Estimates, from a fitted model

Table. ML-estimated polycrystalline Poisson's ratio.
WNiSb0.8Sn0.2 | 0.33
Ti3Si0.45Ge0.55C2 | 0.20
V0.95Ir0.05C0.994 | 0.23
Bi3IrO10 | 0.27
SrGd2Fe2O7 | 0.30
SrH4SO6 (C2/c) | 0.34
Lu5Ta2P3O20 | 0.31
Rb8YbMn2Br15 | 0.30
SiC1.017B0.0135Mg0.0015 | 0.17
Ba0.79Ca0.21TiO3 (#99) | 0.27
InCu2Sb | 0.33
Fe3Si9GeTe17 | 0.24
LuBr3 (#12) | 0.28